| Crystal | Symmetry | Method | Shear modulus [GPa] |
|---|---|---|---|
| Al6FeSi4S12 | I-43m | ML-r²SCAN+rVV10 | 33.0 |
| Sr6AgRh | I4/mmm | ML-DFT-r2SCAN | 11.3 |
| Sc3CO2 | Fddd | ML-DFT-PBEsol | 135 |
| Hf3Zr4P8 | C2/m | ML-DFT-r2SCAN | 82 |
| Sn4PdRh2 | R-3m | ML-DFT-r2SCAN | 40.7 |
| IrHfSe4 | C2/m | ML-r²SCAN+rVV10 | 20.0 |
| CoGeO3 | Pnma | ML-r²SCAN+rVV10 | 91 |
| Al3CuLa4O12 | P21/c | ML-DFT-r2SCAN | 108 |
| Be2SiSe4 | I-4 | ML-r²SCAN+rVV10 | 43.2 |
| Ni4Hf4Sb2P3 | P4/mmm | ML-DFT-r2SCAN | 66 |
| Ni2CrV3P6O24 | P1 | ML-r²SCAN+U | 60 |
| Cu3Rh4 | R-3m | ML-DFT-r2SCAN | 96 |